ML-r2SCAN+rVV10 gives amorphous Hf62Al19B16Nb3 oxide (remark: a learned potential made the glass) a formation energy relative to the pure elements of -3.43 eV/atom. ML-r²SCAN gives CoIr (space group P4/mmm, #123) a G-modulus of 144 GPa.